hexagonal Zr14V5Si21Ge10 in P63/mcm; ML-r2SCAN, from the Fermi surface; mean intraband plasma frequency: 2.27 eV
amorphous Si48Al41La11 oxide; ML-HSE06 hybrid DFT (remark: a learned potential made the glass); estimated E_gap (incl. tail states): 5.60 eV
TaNi2Ga/CdTe(001) interface; ML-r2SCAN with HSE06 band edges (remark: this method failed a lab check); Φ_Bn: 0.44 eV
Sn3Pt/HfSiO4 stack; ML-r2SCAN meta-GGA (remark: a learned potential made the glass); W_sep (unrelaxed): 0.24 J/m²